ML-r²SCAN+rVV10 gives amorphous Zn0.31Ga0.31In0.25Sn0.13O1.41 (remark: a learned potential made the glass) a dens. of 6.02 g/cm^3.
ML-r²SCAN+rVV10 gives amorphous Ge31Pb39Te30 (remark: a learned potential made the glass) a dens. of 6.92 g/cm^3.
ML-r²SCAN+rVV10 gives amorphous Ge18S54Si28 (remark: a learned potential made the glass) a dens. of 2.42 g/cm^3.
ML-r²SCAN+rVV10 predicts that amorphous HfMgOxNy (Hf:Mg = 55:45, O:N = 50:50) (remark: a learned potential made the glass) has a dens. of 7.42 g/cm^3.
ML-r²SCAN+rVV10 gives amorphous Ge42Si32Sn26 oxide (remark: a learned potential made the glass) a dens. of 3.90 g/cm^3.
ML-r²SCAN+rVV10 gives amorphous Zr51Nb25Ta24 oxide (remark: a learned potential made the glass) a dens. of 5.87 g/cm^3.
ML-r²SCAN+rVV10 predicts that amorphous Ge17Se73Te10 (remark: a learned potential made the glass) has a dens. of 4.37 g/cm^3.
ML-r²SCAN+rVV10 predicts that amorphous AlBOxNy (Al:B = 58:42, O:N = 64:36) (remark: a learned potential made the glass) has a dens. of 2.72 g/cm^3.
ML-r²SCAN+rVV10 gives amorphous Ge27P52Te21 (remark: a learned potential made the glass) a dens. of 4.13 g/cm^3.
ML-r²SCAN+rVV10 gives amorphous Zn54Fe24Si22 oxide (remark: a learned potential made the glass) a dens. of 4.60 g/cm^3.
ML-r²SCAN+rVV10 gives amorphous SiYOxNy (Si:Y = 81:19, O:N = 54:46) (remark: a learned potential made the glass) a dens. of 3.29 g/cm^3.
ML-r²SCAN+rVV10 gives amorphous Si0.65Ga0.35O1.825 (remark: a learned potential made the glass) a dens. of 2.93 g/cm^3.